Within ML-RPBE, BaSrAg3(110) surface in Cmcm is found to have a ΔE_N (RPBE) of 0.58 eV.

a-ZrO2 with an Au3Ag overlayer was studied in ML-r2SCAN (remark: a learned potential made the glass), where its work per unit area to separate the interface without relaxation equals 0.57 J m-2.

Within ML-r2SCAN, Hf3MnGa2Ir3Rh3 in P4mm is found to have an estimated energy gap of 0.00 eV.

Within ML-r²SCAN+U, YTiV2O7 in C2 (remark: without LO-TO splitting) is found to have a maximum zone-center phonon frequency (no LO-TO splitting) of 793 cm⁻¹.